Rough figures, taken from calculations and perturbed at random

approximate HSE06 run on monoclinic HfO2 (P21/c), nearest-neighbor pair of substitutional silicon on the hafnium sublattice and indium at a hafnium site (remark: the host may rearrange around In_Hf–Si_Hf(+1); the host may rearrange around In_Hf–Si_Hf(+2)) finished: transition level above valence band (+2/+1) = 0.41 eV
approximate HSE06 run on 3C-SiC, O replacing a C atom paired with a H_i interstitial finished: binding energy for E_F pinned at the valence band's top = -0.66 eV